Calculated results with some random noise added

With approximate DFT-HSE06, we obtain for the O–vacancy pair in cubic diamond (C) a (-1/-2) CTL above the VBM of 5.05 eV. Calculations on interstitial Au diffusion in bixbyite In2O3 [Ia-3] (3+ charge state) with approximate DFT-HSE06 yield a 3D migration energy barrier Em of 1.88 eV. Calculations on a La dopant on a Hf site complexed with a Si dopant on a Hf site in HfZrO4 [Pc] (ordered alloy) with approximate DFT-HSE06 (remark: La_Hf–Si_Hf(-1) can rearrange into a lower defect) yield a pairing energy (> 0 is attractive) for Fermi level in the middle of the gap of 0.27 eV. Calculations on diffusion of the Bi(Si)-V(Si) complex in Si (1+ charge state) with approximate DFT-HSE06 (remark: r2SCAN's barrier changed by -0.30 eV from the smaller supercell to the larger, so it may not be converged in the cell's size; In r2SCAN, at the lowest form, the triplet lies only +0.11 eV from the closed shell before it relaxes, and it has a path only in the smaller cell) yield a 3D migration energy barrier Em of 1.72 eV. With approximate DFT-HSE06, we obtain for a Ba dopant on a Hf site complexed with an In dopant on a Hf site in monoclinic HfO2 [P21/c] a pairing energy (> 0 is attractive) for Ba(Hf)^-2 + In(Hf)^-1 → (Ba(Hf)-In(Hf))^-3 of -0.24 eV. With approximate DFT-HSE06, we obtain for interstitial Co diffusion in GaP (neutral charge state, unpaired electrons: 1) (remark: The search reached its limit of time before it had tried every likely hop, so a lower path is likelier than usual) a 3D migration energy barrier Em of 0.26 eV. Calculations on Ga on Zr's site next to a vacancy of O in monoclinic ZrO2 [P21/c] with approximate DFT-HSE06 yield a pairing energy (> 0 is attractive) for Ga(Zr)^-1 + V(O)^-1 → (Ga(Zr)-V(O))^-2 of 1.24 eV. With approximate DFT-HSE06, we obtain for F on N's site next to Fe on Ga's site in wurtzite GaN [P63mc] a pairing energy (> 0 is attractive) for neutral defects of 0.98 eV. Calculations on diffusion of the Co(W)-V(W) complex in W with approximate DFT-r2SCAN yield a 3D migration energy barrier Em of 1.93 eV. Calculations on an Al dopant on a Si site complexed with the Cu interstitial in quartz (SiO2) [P3221] with approximate DFT-HSE06 yield a (+1/0) CTL above the VBM of 2.67 eV. Calculations on a Cl dopant on a Te site complexed with the H interstitial in CdTe with approximate DFT-HSE06 yield a pairing energy (> 0 is attractive) for neutral defects of 0.96 eV. With approximate DFT-HSE06, we obtain for Al on Si's site next to Cl on C's site in 4H-SiC [P63mc] a pairing energy (> 0 is attractive) for Fermi level at the valence band maximum of 1.35 eV.